A fitted model's guesses for possibly hypothetical materials (not first-principles results).

ML-r²SCAN+rVV10 with HSE06 band edges gives P63/mmc Zr(0001) on P-3c1 Mg4Nb2O9(0001) (remark: this method failed a lab check) an electron barrier of 0.6 eV.
an ML model of a dielectric-dependent hybrid+SOC predicts that KTaO3/KNb0.5Sb0.5O3 on PbZr0.25Ge0.75O3(001) (remark: this method failed a lab check) has a hole barrier from the first layer into the second of 0.2 eV.
ML-r²SCAN gives BaIr2Sn2 (space group No. 129) a plasma frequency of 3.5 eV.
ML-r²SCAN with HSE06's shift gives Ge-Si-B-O glass (cation ratio Ge:Si:B = 56:33:11) (remark: a learned potential made the glass; this method failed a lab check) a predicted Tauc gap of 5.5 eV.
ML-r²SCAN gives PdPtBe4B4 (space group No. 47) a plasma frequency of 4.6 eV.
ML-r²SCAN and r²SCAN+rVV10 predicts that Cs2K3CuSb2 (space group R-3m) has a static permittivity of 12.
ML-r²SCAN+rVV10 predicts that Ba3In8Ga4Te14S7 (space group No. 127) (remark: without LO-TO splitting) has a top optical phonon of 356 cm⁻¹.
ML-r²SCAN gives Sr3Ge2O7 (space group No. 14) an electronic permittivity by r2SCAN of 3.0.
ML-r²SCAN+rVV10 with HSE06 band edges gives As vacancy in AsS (space group R3m) (remark: further charges may be stable) a transition level above valence band (0/-1) of 0.3 eV.
ML-r²SCAN gives Ac3OS2 (space group No. 164) a plasma frequency of 4.1 eV.
ML-HSE06 gives Ba2AcNbS6 (space group P1) an electronic permittivity of 6.4.
ML-r²SCAN gives the (150) surface of Ca2Pd4Si3 (space group Cmce) a work function of 3.6 eV.
ML-r²SCAN+rVV10 gives P6/mmm TaB2(0001) on Fm-3m K2Te(111) (remark: this method failed a lab check) a work of separation of 0.6 J/m².
ML-r²SCAN gives O and W on each other's sites in WO2 (space group P6222) (charge: 0) an energy to exchange two nearby atoms of 10.8 eV.
ML-r²SCAN gives Nb2Ni17 (12-32) (space group No. 166) a surface energy of 2.5 J/m².
ML-PBEsol gives Co6SiSnGe (space group Amm2) a shear modulus of 84 GPa.
ML-r²SCAN+rVV10 gives CsAu3S2 (space group No. 164) a mean electron mass of 0.4 electron masses.
ML-r²SCAN with HSE06 band edges gives Cl on C's site in C23H14N2 (space group P21) (remark: further charges may be stable) a transition level above valence band (0/-1) of 2.4 eV.
ML-r²SCAN gives MnNi9In2 (space group No. 123) a plasma frequency of 4.3 eV.
ML-r²SCAN+rVV10 predicts that cubic TbHg(110) on an α-Th(100) substrate (remark: this method failed a lab check) has a work of separation of 2.1 J/m².
ML-HSE06 predicts that Nb2SnTeO6 (space group Cm) has a predicted band gap of 1.3 eV.
ML-r²SCAN+rVV10 with HSE06 band edges gives a trigonal CaZn2P2(0001)/cubic PbS(100) junction a valence offset (film less substrate) of 0.2 eV.
ML-r²SCAN+rVV10 with HSE06 band edges predicts that hexagonal C(0001)/hexagonal AlN(11-20) (remark: this method failed a lab check) has an electron barrier of 3.5 eV.
ML-r²SCAN+rVV10 gives 2L-SO2 (remark: this method failed a lab check) a work of separation of 0.19 J/m².